Estimated by a model fitted to DFT

P-6m2 MoC(10-10) on I-43d Y2C3(110)
functional: surrogate r2SCAN+rVV10
work of separation: 3.29 J/m²

Ag3PS4(010) grown on InGaN2(110) [wurtzite (10-10)]
functional: surrogate r2SCAN+rVV10
work of separation: 0.74 J/m²

TaNi3(001) grown on monoclinic MoO2(100)
functional: surrogate r2SCAN+rVV10
work of separation: 2.2 J/m²

Y2BiO2(103) grown on CrO2(100)
functional: surrogate r2SCAN+rVV10
work of separation: 2.12 J/m²

Cmcm TaB(001) on Pnma TiB(001)
functional: surrogate r2SCAN+rVV10
work of separation: 4.54 J/m²

GdGaO3(100) grown on SnTe(110)
functional: surrogate r2SCAN+rVV10
work of separation: 0.49 J/m²

BeO2H2(001) grown on RbNdSe2(10-14)
functional: surrogate r2SCAN+rVV10
work of separation: 0.66 J/m²

Pm-3m Ni3Si(100) on P-6m2 TaN(10-10)
functional: surrogate r2SCAN+rVV10
work of separation: 3.27 J/m²

LaRu2(100) grown on ZrH2(101)
functional: surrogate r2SCAN+rVV10
work of separation: 2.49 J/m²

film of Sr(001) on ScN(001) (rock salt structure)
functional: surrogate r2SCAN+rVV10
remark: this method failed its lab check
work of separation: 0.76 J/m²

GaSb(110) grown on Cs2PbCl6(110)
functional: surrogate r2SCAN+rVV10
work of separation: 0.74 J/m²

NiSb2(101) grown on FeSn(0001)
functional: surrogate r2SCAN+rVV10
work of separation: 1.99 J/m²

Pt2B(0001) grown on MgWO4(010)
functional: surrogate r2SCAN+rVV10
remark: this method failed a lab check: work of separation
work of separation: 0.63 J/m²

Cr3C(010) grown on YIr2(110)
functional: surrogate r2SCAN+rVV10
work of separation: 5.35 J/m²

Pm-3m SrHg(111) on P63/mmc TiSe(10-10)
functional: surrogate r2SCAN+rVV10
work of separation: 1.11 J/m²

Re(0001) on CdF2(111) (fluorite structure)
functional: surrogate r2SCAN+rVV10
remark: this method failed a lab check: a work of adhesion's change between two substrates
work of separation: 1.12 J/m²

NiAs(10-10) grown on ZrSi2(021)
functional: surrogate r2SCAN+rVV10
work of separation: 1.86 J/m²

Ge4As2Te7(0001) grown on RbH(100)
functional: surrogate r2SCAN+rVV10
work of separation: 0.24 J/m²

Pd2Si(11-21) grown on ZrIr3(111)
functional: surrogate r2SCAN+rVV10
work of separation: 4.14 J/m²

film of Li(110) on CaF2(110) (fluorite structure)
functional: surrogate r2SCAN+rVV10
remark: this method failed a lab check: a work of adhesion's change between two substrates
work of separation: 0.78 J/m²

TiSi2(111) [Fddd] grown on Co2MnGa(110)
functional: surrogate r2SCAN+rVV10
work of separation: 3.41 J/m²

HfN(100) grown on K(100)
functional: surrogate r2SCAN+rVV10
work of separation: 0.4 J/m²

CdBr2(0001) grown on SrZrN2(10-14)
functional: surrogate r2SCAN+rVV10
work of separation: 0.47 J/m²

MgAl2Se4(0001) grown on CsBr(110)
functional: surrogate r2SCAN+rVV10
work of separation: 0.21 J/m²

Fm-3m Ir(110) on P63/m LaBr3(10-10)
functional: surrogate r2SCAN+rVV10
remark: this method failed a lab check: work of separation
work of separation: 0.81 J/m²

tetragonal HfO2(100) grown on MgGeN2(010)
functional: surrogate r2SCAN+rVV10
work of separation: 1.95 J/m²

Sr(111) on SrO(110) (rock salt structure)
functional: surrogate r2SCAN+rVV10
remark: this method failed a lab check: a work of adhesion's change between two substrates
work of separation: 1.12 J/m²

Fm-3m Al(111) on R-3m RbNdS2(10-11)
functional: surrogate r2SCAN+rVV10
remark: this method failed a lab check: work of separation
work of separation: 0.42 J/m²

RuB2(110) grown on CuInO2(11-20)
functional: surrogate r2SCAN+rVV10
remark: this method failed a lab check: work of separation
work of separation: 2.19 J/m²

Co2FeGa(100) grown on V3Si(100)
functional: surrogate r2SCAN+rVV10
work of separation: 4.56 J/m²

P63/mmc GaS(0001) on P63mc BeO(11-20)
functional: surrogate r2SCAN+rVV10
work of separation: 0.3 J/m²

Co2FeAl(111) grown on CaAgP(10-10)
functional: surrogate r2SCAN+rVV10
remark: this method failed a lab check: work of separation
work of separation: 3.26 J/m²